These calculated values have been blurred a little, so none is exact

m-hafnium(IV) oxide, H-Sn pair (H<sub>i</sub>–Sn<sub>Hf</sub>) by approximate HSE => (-/3-) transition level above the valence band 4.81 eV